- Co4SiZr in F-43m: ML-r²SCAN bulk modulus 185 GPa
- AlB4Ta in P6/mmm: ML-r²SCAN bulk modulus 248 GPa
- La2Ni3P4 in P-6m2: ML-r²SCAN bulk modulus 124 GPa
- Fr6Li3Al3Sb2As4 in C2/c: ML-r2SCAN+rVV10 bulk modulus 21.6 GPa
- Pt2Se2SiSn in P2_1: ML-r2SCAN+rVV10 bulk modulus 133 GPa
- Ca2Ga3IrMoO12W in P-3m1: ML-r2SCAN+U bulk modulus 169 GPa
- As4TeTh5 in C2/m: ML-r²SCAN bulk modulus 98 GPa
- Ta2V in P-3m1: ML-r2SCAN+D4 bulk modulus 177 GPa